Surrogate-model predictions

ML-predicted r2SCAN run on In2O3 in Ia-3, vacancy-assisted diffusion of substitutional Br on O sites, bixbyite, q = +3 finished: migration barrier = 2.11 eV
surrogate r2SCAN run on ZnTe in F-43m, B migration by the interstitial mechanism, zinc-blende, charge +3 finished: migration barrier = 0.95 eV
surrogate r2SCAN run on ZnO in P6_3mc, vacancy-assisted diffusion of substitutional Te on O sites, wurtzite, q = 0 finished: migration barrier = 2.78 eV
estimated r2SCAN run on AlAs in F-43m, Br migration by the interstitial mechanism, zinc-blende, charge +1 finished: migration barrier = 1.28 eV
surrogate r2SCAN run on SiC in F-43m, W_i migration, 3C, q = +4 finished: migration barrier = 2.63 eV
ML-r2SCAN run on GeO2 in P3121, Nb migration by the interstitial mechanism, α-quartz, charge +5 finished: migration barrier = 1.44 eV
surrogate HSE06 run on La2O3 in P-3m1, vacancy-assisted diffusion of substitutional As on La sites, hexagonal, q = -1 finished: migration barrier = 2.23 eV
estimated r2SCAN run on Al2O3 in C2/m, vacancy-assisted diffusion of substitutional Cd on Al sites, θ-phase, q = -4 finished: migration barrier = 2.39 eV
ML-r2SCAN run on TaC in Fm-3m, In migration by the vacancy mechanism, rock-salt, on Ta's site, paired with a vacancy of Ta finished: migration barrier = 4.97 eV
ML-estimated r2SCAN run on TiO2 in I41/amd, P migration by the vacancy mechanism, anatase, on O's site, paired with a vacancy of O, charge +1 finished: migration barrier = 2.1 eV
estimated HSE06 run on ordered Hf0.5Zr0.5O2 in Pc, Ba_i migration, ordered ferroelectric, q = +2 finished: migration barrier = 2.02 eV
surrogate r2SCAN run on BeO in P6_3mc, Ta_i migration, wurtzite, q = +1 finished: migration barrier = 1.98 eV
estimated HSE06 run on GaSb in F-43m, Ni_i migration, zinc-blende, q = +2 finished: migration barrier = 0.63 eV
ML-estimated HSE06 run on Si in Fd-3m, vacancy-assisted diffusion of substitutional Zn on Si sites, diamond-cubic, q = +2 finished: migration barrier = 1.31 eV
surrogate HSE06 run on ZrO2 in P42/nmc, In migration by the interstitial mechanism, tetragonal, charge +3 finished: migration barrier = 2.09 eV
ML-r2SCAN run on YOF in R-3m, Br_i migration, rhombohedral, q = +3 finished: migration barrier = 1.93 eV